Surrogate-model predictions

4H-silicon carbide, Li_i-B_C associate by ML-predicted hybrid DFT (HSE06) → E_bind for Fermi level at the conduction band minimum (isolated defects minus complex) 0.95 eV
monoclinic HfO2 (space group P21/c), Lu on Hf's site next to interstitial Na by estimated hybrid DFT (HSE06) (remark: shallow levels aren't counted) → (+/0) CTL above the VBM 0.29 eV